Output of a DFT surrogate for possibly hypothetical materials (not calculations)

* La$_{2}$Ir$_{4}$CuGa$_{3}$(001) (P4mm): ML-r2SCAN electron work function 2.64 eV